Machine-learning estimates (not simulated directly).

ML-DFT-r2SCAN run on hexagonal Bi1 Ni9 S8 Te1 [#187] finished: shear modulus = 44.2 GPa
ML-r²SCAN+rVV10 run on SrO [Pbcm], (100) surface finished: surface energy = 0.84 J/m2
ML-DFT-r2SCAN run on tetragonal Ca1 Ga1 Pt2 Si1(103) surface [#129] finished: work function = 3.98 eV
ML-DFT-r2SCAN run on Au2InAg3 [Cmmm] finished: estimated band gap = 0.00 eV
ML-DFT-r2SCAN run on tetragonal Ir3 Ni12 Zn1 [#123] finished: energy of formation = -0.01 eV/atom
ML-r²SCAN+rVV10 run on TiSi2(001) [Fddd] deposited on tetragonal MgF2(100) (remark: this method failed a lab check) finished: work of separation = 0.64 J/m²
ML-r²SCAN with HSE06 band edges run on CaSi on 4H-SiC(000-1) (remark: this method failed a lab check) finished: electron barrier = 2.42 eV
ML-DFT-r2SCAN run on ZnO(10-10) with a Mo5Si3 overlayer finished: interface energy = 1.69 J/m²
ML-DFT-r2SCAN run on orthorhombic O5 Sb1 Ta1(101) surface [#62], from the bulk band edges finished: ionization energy = 7.83 eV
ML-DFT-r2SCAN run on ZrTiGe2 [Pmn21], (110) surface finished: work function = 3.96 eV
ML-DFT-r2SCAN run on monoclinic P4 Pt3 [#7] finished: phonon-limited resistivity at 300 K = 27.5 μΩ cm
ML-r²SCAN+rVV10 run on stack of two BiBr3 monolayers (remark: this method failed a lab check) finished: work of separation = 0.179 J/m²